Estimates, from a fitted model

compound | ML-estimated band gap [electron volts]
BiOBr0.97I0.03 is 2.6
LuNbCd2O6 is 3.5
CdS$_{8}$Sb$_{4}$ is 1.7
Cs2Rb2HgAu2Cl12 is 2.2
Mg$_{0.8}$Bi$_{0.2}$ is 0.24
Ag$_{3}$LiS$_{2}$ is 1.3
Al$_{2}$Cl$_{8}$Pt is 2.9
Sm$_{2.4}$Pr$_{0.6}$InS$_{6}$ is 1.8
Gd$_{2}$Ge$_{4}$O$_{16}$Rb$_{4}$Te (P$\bar{1}$, No. 2) is 4.1
Al$_{0.72}$Ga$_{0.28}$As$_{0.556}$Sb$_{0.444}$ is 1.5
Al$_{0.08}$Ga$_{0.92}$P is 2.3
CrNaSb$_{2}$Se$_{6}$ is 0.76
Si$_{0.059}$Ge$_{0.926}$Sb$_{0.0112}$Sn$_{0.0037}$ is 0.69
Cs2AgSc0.9Tl0.1I6 (P21/c) is 2.4
Ca$_{2}$MgO$_{3}$ is 6.8
Zn0.7Ca0.3O is 3.8
Ba$_{2}$Br$_{2}$Mn$_{3}$O$_{8}$Zn is 2.1
Li$_{1.9}$Ag$_{0.1}$In$_{2}$SiS$_{6}$ (Cc, No. 9) is 3.4
Li1.3Au0.5S is 2.6
Ru$_{0.8}$Tb$_{0.2}$S$_{1.9}$ is 0.80
Hg$_{0.91}$Cd$_{0.09}$Te is 0.16
K$_{1.25}$Ag$_{0.435}$Bi$_{6.815}$Pb$_{3.5}$Se$_{15}$ is 0.58
Mo$_{0.94}$W$_{0.06}$S$_{2}$ is 1.9
Na$_{1.9}$Cs$_{0.1}$TiCu$_{2}$S$_{4}$ is 1.9